Estimates, from a fitted model

# ML-estimated heat conductivity [W/(m K)]; ML-estimated bulk modulus [GPa]; ML-estimated Young's modulus [gigapascals]
Ge$_{2}$Te$_{5}$ is 1.0 22.3 33.7
Si$_{3}$N$_{2.226}$H$_{1.484}$O$_{0.22}$ is 12 54 94
W$_{0.95}$Mo$_{0.05}$O$_{2}$ is 13 267 280
AgAl$_{0.03}$Ga$_{0.97}$S$_{2}$ is 1.1 66 57
NiSmRbF$_{6}$ is 1.8 54 72
Sn$_{2}$Cs$_{3}$F$_{7}$ is 0.74 15.3 22.8
Al0.6In0.4As is 7.4 70 90
CeAs0.75Te1.1 is 1.3 61 85
YbSiTe3 is 0.9 30.6 39.5
NiGeBi is 17 92 102
Mg$_{2}$Ge$_{0.9}$Si$_{0.1}$ is 4.3 54 103
Zr$_{0.91}$Ti$_{0.09}$NiSb [F-43m, no. 216] is 7.3 122 166
YNdS$_{3}$ [Pnma, no. 62] is 1.5 79 89
PdBr is 8 32.1 30.9
Zn$_{0.94}$Be$_{0.06}$Se is 6.9 67 78
CdH$_{4}$SeO$_{6}$ is 1.4 32.7 37.6
Zn2Se3 is 2.1 46.5 60
BSb0.96Nb0.04O4 is 15 77 134
InTl$_{9}$Nd$_{2}$Te$_{6}$S$_{3}$ is 0.34 26.6 36.6
In$_{2}$Yb$_{2}$Er$_{2}$Si$_{6}$O$_{21}$ is 4.1 156 187
Mg$_{0.09}$Ga$_{1.91}$O$_{3}$ is 9 189 216
Ba$_{0.3}$Sr$_{0.7}$F$_{2}$ is 3.4 64 79
Pd0.9Tm0.1O1.926 is 9 190 169
KEuS2O8 is 3.2 50 65